Rough figures, taken from calculations and perturbed at random

According to approximate HSE06, substitutional Mg on the Si sublattice beside substitutional Be on the Si sublattice in 4H-SiC (remark: Be_Si–Mg_Si(-4) may not be converged) has a reaction energy gain for Be_Si(-2) + Mg_Si(-2) → Be_Si–Mg_Si(-4) of -1.96 eV.

According to approximate HSE06, the N_O-H_i complex in polar orthorhombic HfO2 has a neutral complex dissociation energy of 4.52 eV.